Y4NiPS2 in P2/m
functional: ML-r²SCAN
imaginary dielectric function ε_2 (interband only) at 2 eV: 6.60

Cd8Se7S in F-43m
functional: ML-r²SCAN
maximum e_31,f: 0.210 C/m2